Estimates, from a fitted model

Columns: ML-estimated thermal conductivity k [W/(m K)]; ML-estimated Debye temperature Θ_D [K]
La3Li3Se2O12, 2.3 444
Al2GeO5, 8 723
AlCaNa3F8, 1.8 442
Ca0.5Ba0.5F2 (space group Fm-3m), 3.6 352
RbBiTe2Se8, 0.46 151
Tl3SbSe3, 0.32 107
Bi2Ba3Te4Se2, 0.54 173
CuCr1.5Sn0.5S4, 1.5 319
MgSrSiO4 (space group Pnma), 2.3 550
LiY0.7Lu0.3F4, 4.3 401
LaAs2Pd, 6.2 271
As12EuRu4, 3.4 337
FeNa3SbPO7, 1.8 421
LiNdSe2, 1.9 246
AsNiS2, 3.7 295
Mn2YbP2, 4.4 331